Surrogate-model predictions:

| formula | space group | system | theory | remark | result |
|---|---|---|---|---|---|
| SrCa$_{3}$O$_{4}$ | Fmm2 | - | ML-r2SCAN+rVV10 | - | electron effective mass m* 0.60 m0 |
| a-Ga$_{22}$Ge$_{5}$Te$_{45}$Se$_{28}$ | - | - | ML-r2SCAN+D3 | a learned potential made the glass | predicted electronic gap not counting tail states 1.12 eV |
| K2Cs(O2)4 | P-1 | - | ML-DFT (r2SCAN) | - | electron effective mass m* 6.3 m0 |
| C3 Ce3 Li3 Mg4 Mn1 N6 | P1 | neutral C vacancy defect, carbon-rich environment | ML-DFT (r2SCAN) | - | ΔE$_{f}$ 1.16 eV |
| monolayer HfS$_{2}$ contacted by TaC(100) | - | - | ML-r2SCAN+rVV10 | - | W$_{ad}$ (unrelaxed) 1.04 J m-2 |
| a-Si$_{0.95}$Zr$_{0.05}$O$_{0.898}$N$_{0.735}$ | - | - | ML-r2SCAN with HSE06's shift | a learned potential made the glass; this method failed a lab check | predicted Tauc gap 4.12 eV |
| Hf4Sc3AlSi3Pt6 | P4/mmm | (110) surface | ML-DFT (r2SCAN) | - | E$_{surf}$ 1.81 J m-2 |
| film of Zr$_{3}$Fe on Al$_{2}$O$_{3}$, with 2 O/nm² at the interface | - | - | ML-DFT (r2SCAN) | a learned potential made the glass | W$_{sep}$ (unrelaxed) 3.21 J m-2 |